Surrogate-model predictions

P4/mmm SrNb4O6(001) on P-3m1 Ag2F(10-10); ML-r2SCAN+rVV10; ideal work of separation (W_sep) 2.28 J m-2
Tm(101̄0) on BaAg₂(011); ML-r2SCAN+rVV10; ideal work of separation (W_sep) 1.51 J m-2